Neural-network predictions (not simulated directly)

ML-r²SCAN and r²SCAN+rVV10 predicts that C12H11NO6 [No. 2] has a static ε_r of 4.40. ML-r²SCAN+U and HSE06 gives MgCdF4 [I41md] a static ε_r of 6.22. ML-PBE0 gives AlAsO3 [No. 148] a static ε_r of 6.25. ML-r²SCAN+U gives ZnSrPt2O6 [No. 65] a static ε_r of 14.0. ML-r²SCAN+rVV10 and PBEsol+U gives Rb2MnSnS4 [No. 70] a static ε_r of 8.1. ML-HSE06 hybrid DFT gives KNb3O8 [No. 15] a static ε_r of 23.1. ML-r2SCAN meta-GGA predicts that CaLa3Si2O8F3 [No. 2] has a static ε_r of 14.1. ML-r²SCAN0 gives FrTlCaO3 [Cmcm] a static ε_r of 12.1. ML-r²SCAN, with HSE06's ε∞ predicts that SrAu2(SO4)4 [C2/m] has a static ε_r of 5.56. ML-HSE06 hybrid DFT predicts that LaAsO4 [P21/c] has a static ε_r of 13.7. ML-r2SCAN meta-GGA predicts that Mg4GeSiO8 [No. 216] has a static ε_r of 7.7. ML-PBEsol+U gives CuMnPdO4 [No. 74] a static ε_r of 22.3. ML-r2SCAN meta-GGA predicts that Sr3(LaO3)P [No. 194] has a static ε_r of 24.0. ML-r²SCANh gives CsHI2 [No. 140] a static ε_r of 7.4. ML-HSE06 hybrid DFT predicts that ThGaSiO5 [No. 34] has a static ε_r of 13.2. ML-r2SCAN meta-GGA gives Ti3V5O16 [No. 8] a static ε_r of 34.2.